- LiInHfS4 (space group No. 74): ML-HSE06 high-frequency dielectric constant 5.93
- HfTiO4 (space group No. 12): ML-r2SCAN predicted E_g 3.57 eV
- (0001) W3Si surface (space group No. 194): ML-r2SCAN r²SCAN adsorption energy of N -1.82 eV
- K4Np3Si4O17 (space group No. 12): ML-r2SCAN predicted E_g 0.14 eV
- (10-1) Sc2PdGe2 surface (space group No. 12): ML-RPBE DFT-RPBE OH adsorption energy -1.36 eV
- (111) AgGaS2 surface (space group No. 135): ML-r2SCAN+rVV10 VBM depth below vacuum 5.91 eV
- Ba3Ca4Bi4 (space group No. 71): ML-r2SCAN+rVV10 predicted E_g 0.00 eV
- AlAs1−xSbx (x = 0.9375)/InP1−xSbx (x = 0.5), coherently strained to (001)-oriented InP: ML-HSE06+SOC (remark: this method failed a lab check) CBM of InP0.5Sb0.5 relative to AlAs0.0625Sb0.9375 -0.52 eV
- TbBi2O4F (space group No. 123), N replacing O: ML-r2SCAN with HSE06 band edges (remark: further charges may be stable; 4f levels left out) ε(−1/0) − E_v 1.34 eV
- NaHf3In5Bi7 (space group No. 125): ML-r2SCAN+rVV10 predicted E_g 0.00 eV
- 1L-phosphorene/Pt3Sn(111): ML-r2SCAN+rVV10 unrelaxed W_sep 2.09 J m-2
- amorphous B0.69Hf0.19Fe0.12: ML-r2SCAN (remark: a learned potential made the glass; the modulus is about 15% above a fully relaxed glass's) modulus of elasticity 249 GPa